Rough figures, taken from calculations and perturbed at random

| crystal | case | theory | result |
|---|---|---|---|
| theta-Al<sub>2</sub>O<sub>3</sub> | defect pair of Hf on the Al site and Hf on the Al site | approximate hybrid DFT (HSE06) | association energy for neutral defects (positive means attraction) 1.16 eV |
| monoclinic HfO<sub>2</sub> | defect pair of Ti on the Hf site and S on the O site | approximate hybrid DFT (HSE06) | association energy for S<sub>O</sub> (q = 0) + Ti<sub>Hf</sub> (q = -1) → (S<sub>O</sub>-Ti<sub>Hf</sub>) (q = -1) (positive means attraction) 0.16 eV |